# Properties predicted by machine learning for real and hypothetical materials (not calculations)

| Compound | Method | Remark | Conduction band lineup (second layer measured from the first layer) [eV] |
|---|---|---|---|
| interface of In₀.₈₇₅Ga₀.₁₂₅As with Al₀.₅Ga₀.₅As₀.₃₁₂₅Sb₀.₆₈₇₅ (substrate: InP(110)) | ML-HSE06 + SOC | this method failed a lab check | 1.0 |